According to ML-r²SCAN, a (01-12)-oriented surface of SrIn2GeO6 (R3) has a surface formation energy of 1.0 J m⁻².

At the ML-r²SCAN level, a (100)-oriented surface of Ta6C5 (Cmmm) shows a surface formation energy of 1.9 J m⁻².

According to ML-r²SCAN, a (0001)-oriented surface of SrVS3 (P63/mmc) has a surface formation energy of 0.3 J m⁻².

At the ML-r²SCAN level, the (10-10) surface of TbY (P-6m2) shows a surface formation energy of 1.1 J m⁻².

At the ML-r²SCAN level, a (310)-oriented surface of Li4GeRuO6 (C2) shows a surface formation energy of 1.1 J m⁻².

According to ML-r²SCAN, the (11-20) surface of K3Fe9B3H12I (R-3m) has a surface formation energy of 0.6 J m⁻².

At the ML-r²SCAN level, the (212) surface of Ca4La6CPd39Al10 (P-1) shows a surface formation energy of 1.4 J m⁻².

According to ML-r2SCAN+rVV10, a (110)-oriented surface of Ba2SrSbN (P4/mmm) has a surface formation energy of 0.6 J m⁻².